{"formula": "orthorhombic Ba3K2O", "sg": "Cmcm", "case": "(131) facet", "xc": "ML-r²SCAN+rVV10", "vacuum work function [eV]": 2.30}
{"formula": "rhombohedral Ga5Co2", "sg": "R-3m", "case": "(11-20) facet", "xc": "ML-r²SCAN+rVV10", "vacuum work function [eV]": 4.59}
{"formula": "Hf7MnTe6", "sg": "I4/mmm", "case": "(107) surface", "xc": "ML-r²SCAN+rVV10", "vacuum work function [eV]": 3.82}
{"formula": "tetragonal Ca18La6Mg2U9O5", "sg": "I-4m2", "case": "(112) facet", "xc": "ML-r²SCAN+rVV10", "vacuum work function [eV]": 2.88}
{"formula": "orthorhombic BaPt2", "sg": "Imma", "case": "(101) facet", "xc": "ML-r²SCAN", "vacuum work function [eV]": 2.35}
{"formula": "La4In8Ag2Pd", "sg": "Cmcm", "case": "(011) surface", "xc": "ML-r²SCAN", "vacuum work function [eV]": 3.67}
{"formula": "orthorhombic Hf2Zn3", "sg": "Cmcm", "case": "(110) facet", "xc": "ML-r²SCAN", "vacuum work function [eV]": 4.27}
{"formula": "orthorhombic Nb5Ge4", "sg": "Pnma", "case": "(101) facet", "xc": "ML-PBEsol", "vacuum work function [eV]": 4.37}
{"formula": "Ca2PtInGaZn3", "sg": "P-3m1", "case": "(01-14) surface", "xc": "ML-r²SCAN+rVV10", "vacuum work function [eV]": 3.66}
{"formula": "TiPd7", "sg": "P4/mmm", "case": "(101) surface", "xc": "ML-r²SCAN", "vacuum work function [eV]": 4.71}
{"formula": "tetragonal Rb2Al", "sg": "I4/mmm", "case": "(001) facet", "xc": "ML-r²SCAN+rVV10", "vacuum work function [eV]": 2.04}
{"formula": "rhombohedral Mg2Si3Al", "sg": "R-3m", "case": "(10-14) facet", "xc": "ML-r²SCAN", "vacuum work function [eV]": 4.03}
{"formula": "monoclinic Cu4Bi2O", "sg": "C2/m", "case": "(112) facet", "xc": "ML-r²SCAN+rVV10", "vacuum work function [eV]": 4.31}
{"formula": "rhombohedral Y2Pd3Sn", "sg": "R-3m", "case": "(11-23) facet", "xc": "ML-r²SCAN", "vacuum work function [eV]": 3.67}
{"formula": "cubic ZnMn2S4", "sg": "Fd-3m", "case": "(111) facet", "xc": "ML-r²SCAN", "vacuum work function [eV]": 4.52}
{"formula": "LuRuB4", "sg": "Pbam", "case": "(041) surface", "xc": "ML-r²SCAN", "vacuum work function [eV]": 4.27}
{"formula": "tetragonal Cr5GeB2", "sg": "I4/mcm", "case": "(001) facet", "xc": "ML-r²SCAN", "vacuum work function [eV]": 4.49}
{"formula": "trigonal Zr3Ta8C7", "sg": "P-3m1", "case": "(10-16) facet", "xc": "ML-r²SCAN", "vacuum work function [eV]": 3.99}
{"formula": "rhombohedral Ni5Ge3", "sg": "R-3m", "case": "(10-14) facet", "xc": "ML-r²SCAN", "vacuum work function [eV]": 4.75}
{"formula": "orthorhombic Ti2CuPtSi2", "sg": "Pmc2_1", "case": "(010) facet", "xc": "ML-r²SCAN", "vacuum work function [eV]": 4.36}
{"formula": "CaMo2As2", "sg": "P-6m2", "case": "(0001) surface", "xc": "ML-r²SCAN", "vacuum work function [eV]": 2.12}
{"formula": "tetragonal Hf8Zn4CN3", "sg": "P4/mmm", "case": "(001) facet", "xc": "ML-PBEsol", "vacuum work function [eV]": 3.94}
{"formula": "monoclinic TmB2C2", "sg": "P2/m", "case": "(100) facet", "xc": "ML-r²SCAN", "vacuum work function [eV]": 3.27}
{"formula": "hexagonal CsSnBiAu2", "sg": "P-6", "case": "(10-10) facet", "xc": "ML-r²SCAN+rVV10", "vacuum work function [eV]": 2.95}